Estimates, from a fitted model

Columns: ML-estimated Poisson ratio; ML-estimated bulk modulus K [GPa]; ML-estimated volume per atom [Å³]
La0.1Ho2.9NbO7, 0.27, 139, 13.21
Zn2WSeO7, 0.30, 48.5, 13.76
Gd0.2Nd0.8, 0.27, 33.1, 33.6
Ti21H22N2O (P-1), 0.26, 125, 9.39
CaSm2Al2O7 (No. 139), 0.23, 172, 11.20
TiCo2ZnBi2, 0.29, 97, 18.76
Nb2C3H3N2 (Fm-3m), 0.26, 98, 9.15
Sr7C3 (No. 62), 0.29, 25.0, 33.7
Co3ZnSi2, 0.27, 192, 11.47
TiCu0.0455C0.8645 (Fm-3m), 0.19, 225, 10.76
HoLa2SbO7, 0.27, 153, 14.26
Ti6AlSiSe4, 0.26, 116, 17.03
Ir0.8Mo0.2, 0.27, 342, 14.26
KTaSe2O7, 0.21, 29.4, 15.62
MgGeSb2, 0.31, 49.0, 30.4